Estimates from a network trained on simulations for real and hypothetical materials (not first-principles results):

Within ML-r2SCAN, SrPdPt$_2$O$_6$ in Cmmm, no. 65 (at 300 K) is found to have a lattice thermal conductivity of 42 W/(m K).
Li2Mg2TeO6 in C2/m (at 300 K) was studied in ML-r2SCAN, where its lattice thermal conductivity equals 6.6 W/(m K).
PdF$_2$ in P2$_1$/c, no. 14 (at 300 K) was studied in ML-r2SCAN+rVV10, where its lattice thermal conductivity equals 9.3 W/(m K).
Ba$_2$SrB$_3$Sb$_5$ in Cc, no. 9 (at 300 K) was studied in ML-r2SCAN+rVV10, where its lattice thermal conductivity equals 0.89 W/(m K).
Within ML-r2SCAN+U, Sr$_3$Ni$_3$GeO$_8$ in P4$_2$/mnm, no. 136 (at 300 K) is found to have a lattice thermal conductivity of 3.18 W/(m K).
Within ML-r2SCAN, BaC$_2$O$_2$As$_2$ in R$\bar{3}$c, no. 167 (at 300 K) is found to have a lattice thermal conductivity of 1.05 W/(m K).
Within ML-r2SCAN, CaSnSe$_3$ in Cmcm, no. 63 (at 300 K) is found to have a lattice thermal conductivity of 2.18 W/(m K).
Li5ZnH6Pt2O12 in P-31m (at 300 K) was studied in ML-r2SCAN, where its lattice thermal conductivity equals 3.60 W/(m K).
Ca$_3$LaLu$_2$B$_9$O$_{21}$ in P2, no. 3 (at 300 K) was studied in ML-r2SCAN, where its lattice thermal conductivity equals 2.71 W/(m K).
Within ML-r2SCAN+U, NaBNiF$_6$ in C2/c, no. 15 (at 300 K) is found to have a lattice thermal conductivity of 1.71 W/(m K).
Ca$_2$CuMg$_2$P$_3$ in P6$_3$/mmc, no. 194 (at 300 K) was studied in ML-r2SCAN, where its lattice thermal conductivity equals 5.3 W/(m K).
Within ML-r2SCAN, HfF$_4$ in P$\bar{1}$, no. 2 (at 300 K) is found to have a lattice thermal conductivity of 3.15 W/(m K).
Within ML-r2SCAN, Cu$_2$NiO$_4$ in I4$_1$/a, no. 88 (at 300 K) is found to have a lattice thermal conductivity of 8.1 W/(m K).
Within ML-r2SCAN, Mg$_4$B$_6$O$_{12}$Se in I$\bar{4}$3m, no. 217 (at 300 K) is found to have a lattice thermal conductivity of 14.6 W/(m K).
NaYbSiO$_4$ in Pnma, no. 62 (at 300 K) was studied in ML-r2SCAN, where its lattice thermal conductivity equals 5.6 W/(m K).
Cd5(BO3)3Cl in Cm (at 300 K) was studied in ML-r2SCAN, where its lattice thermal conductivity equals 1.25 W/(m K).
Within ML-r2SCAN+U, LaMoSe$_4$NO$_2$ in C2/c, no. 15 (at 300 K) is found to have a lattice thermal conductivity of 1.22 W/(m K).
CrSbSe$_3$S in C2/m, no. 12 (at 300 K) was studied in ML-r2SCAN+rVV10, where its lattice thermal conductivity equals 7.0 W/(m K).
Al$_2$HfS$_5$ in P$\bar{1}$, no. 2 (at 300 K) was studied in ML-r2SCAN+rVV10, where its lattice thermal conductivity equals 4.0 W/(m K).
olivine Mn$_2$GeS$_4$ (at 300 K) was studied in ML-r2SCAN, where its lattice thermal conductivity equals 2.37 W/(m K).
Ba2Fe2OSe2F2 in I4/mmm (at 300 K) was studied in ML-r2SCAN, where its lattice thermal conductivity equals 3.18 W/(m K).
Within ML-r2SCAN, CaCdOSe in P2$_1$/m, no. 11 (at 300 K) is found to have a lattice thermal conductivity of 2.14 W/(m K).
Ba$_8$V$_8$Co$_3$H$_4$RhO$_{36}$ in P2$_1$/m, no. 11 (at 300 K) was studied in ML-r2SCAN+U, where its lattice thermal conductivity equals 1.25 W/(m K).
Within ML-r2SCAN, HfAg(SO$_4$)$_2$ in P$\bar{1}$, no. 2 (at 300 K) is found to have a lattice thermal conductivity of 1.00 W/(m K).
Zn$_3$In$_2$Te$_6$ in R3, no. 146 (at 300 K) was studied in ML-r2SCAN+rVV10, where its lattice thermal conductivity equals 3.22 W/(m K).
VSiF6 in R-3 (at 300 K) was studied in ML-r2SCAN+U, where its lattice thermal conductivity equals 9.4 W/(m K).
Au$_4$TiSe$_4$ in I$\bar{4}$2m, no. 121 (at 300 K) was studied in ML-r2SCAN, where its lattice thermal conductivity equals 0.64 W/(m K).
SbCa(BO$_3$)$_2$ in I$\bar{4}$m2, no. 119 (at 300 K) was studied in ML-r2SCAN+U, where its lattice thermal conductivity equals 3.19 W/(m K).
Within ML-r2SCAN, MgSnF6 in P-1 (at 300 K) is found to have a lattice thermal conductivity of 5.0 W/(m K).
ordered Hg$_{0.5}$Cd$_{0.5}$Te in Pm, no. 6 (at 300 K) was studied in ML-r2SCAN+rVV10, where its lattice thermal conductivity equals 0.61 W/(m K).
Within ML-r2SCAN+rVV10, Ge$_2$MoS$_7$ in C2/m, no. 12 (at 300 K) is found to have a lattice thermal conductivity of 2.69 W/(m K).